Estimates, from a fitted model

# ML-estimated fundamental band gap [eV]; ML-estimated volume per atom [Å³]; ML-estimated static dielectric constant
Cd$_2$Gd$_3$K$_3$S$_8$: 3.4 25.9 12.3
BaAg2PbS4: 1.6 25.4 14.6
CsEuGaTe₃: 1.5 38.6 9.3
Rb$_2$AgBiF$_{3.7}$I$_{2.3}$: 2.5 27.0 13.2
Ba3TeCl2O4: 4.1 23.0 9.5
Cs2Ti0.75Sn0.25Br6: 1.7 34.9 8.0
Rb$_{0.95}$K$_{0.05}$Na$_2$P: 1.2 26.9 14.9
Cu$_2$Na$_2$O$_3$: 1.5 12.29 8.6
Cu$_3$NbS$_{3.16}$Se$_{0.84}$: 2.4 20.7 6.4
BiMn$_{0.9}$Zn$_{0.1}$O$_3$: 1.2 12.46 33.8
K$_2$Sb$_2$Se$_9$Tb$_2$: 1.4 28.4 18.1
O$_{58}$Y$_{38}$Zn: 5.8 14.76 12.0
EuO$_{12}$P$_4$Rb: 3.3 13.78 6.7
EuAg2SnS4: 1.9 23.4 12.5
Y2HfTe5: 0.32 29.1 23.7
Ba$_3$MgSc$_6$Se$_{13}$: 1.7 25.3 17.0
HgNa$_2$S$_6$Si$_2$: 2.9 23.3 9.8
MgSb$_2$: 1.0 30.4 19.6
As$_2$BK$_3$: 2.0 31.4 9.1
triclinic CaCu$_2$O$_8$V$_2$ (P$\bar{1}$, triclinic): 1.9 12.70 9.6
monoclinic CoN$_2$O$_2$S$_2$ (C2/m, monoclinic): 2.8 16.57 5.9
Ho2Ru2PbO8: 0.52 12.64 24.0
PO2: 6.6 13.53 5.7
Pd0.99Be0.01O2: 0.68 10.71 16.8
hexagonal Al$_{0.95}$Y$_{0.05}$N (P6$_3$mc, hexagonal): 5.6 10.77 10.6
LaSbTeI6: 1.8 41.9 14.2
Co0.95Ni0.05P3: 0.40 14.22 22.1
Zn0.03Cd0.97S: 2.5 24.9 8.7
Bi$_2$In$_4$O$_9$: 2.6 13.84 18.1
Al3AgSb2Se2: 1.5 26.3 10.1
Na$_{0.8}$Li$_{0.2}$InI$_4$O$_{12}$: 4.2 15.32 10.9
Al$_3$GaSb$_4$: 1.3 28.8 12.9